Rough figures, taken from calculations and perturbed at random.

In approximate r²SCAN+rVV10, the work of separation per unit area associated with R-3m NaTlO2(10-14) on Fd-3m Si(111) is 3.17 J m-2.
This section concerns Pd₅B₂(100) on a SnWO₄(010) substrate (remark: this method failed a lab check: work of separation), whose work of separation per unit area in approximate r²SCAN+rVV10 is 1.0 J m-2.
For a system consisting of Cd(0001) on a NbB(010) (CrB structure) substrate, the approximate r²SCAN+rVV10 interface separation energy is about 2.62 J m-2.
The table lists the approximate r²SCAN+rVV10 work of separation per unit area for Fm-3m ScS(100) on I41md NbAs(001) as about 2.8 J m-2.
Applied to Ag(001) on a KBr(001) (rock salt structure) substrate (remark: this method failed a lab check: a work of adhesion's change between two substrates), approximate r²SCAN+rVV10 gives the interface separation energy as about 0.20 J m-2.
Method: approximate r²SCAN+rVV10; property: work of separation per unit area; structure: I4/mmm ZrH2(101) on Ia-3 Lu2O3(110) (remark: this method failed a lab check: work of separation); value: about 0.94 J m-2.
With exchange and correlation described by approximate r²SCAN+rVV10, the work of separation per unit area for BeS(100) on a ZnWO₄(010) substrate is about 1.82 J m-2.
The approximate r²SCAN+rVV10 prediction for the work of separation per unit area of TaO₂(100) on a RuAs₂(010) substrate (remark: this method failed a lab check: work of separation) is about 0.57 J m-2.
